Within ML-r2SCAN, BiLaO2Br2 [P4mm] is found to have a hole Fröhlich parameter α_h of 4.4. HgMgNa6Fr2Te5 [Ibam] was studied in ML-r2SCAN+rVV10 and r2SCAN, where its hole Fröhlich parameter α_h equals 4.2. Within ML-r2SCAN, TiZr2Sr3O9 [P-3m1] is found to have a hole Fröhlich parameter α_h of 4.1. Within ML-r2SCAN+rVV10 and r2SCAN, ZnSr2SbP [P21/m] is found to have a hole Fröhlich parameter α_h of 0.71.